# Surrogate-model predictions for real and hypothetical materials (not simulated directly)

## ordered Cd0.5Zn0.5Te (P3m1, No. 156), substitutional arsenic on the tellurium site (As(Te))
ML-r²SCAN+rVV10 with HSE06 band edges results
remark: further charges may be stable
(-/0) charge transition level above the VBM: 0.1 eV

## amorphous SiO2/HfO2 gate stack with 75% Sr–25% Mg oxide dipole layer
ML-r2SCAN results
remark: a learned potential made the glass; this method failed a lab check; the HfO2 is largely crystalline
Vt shift: -1.01 V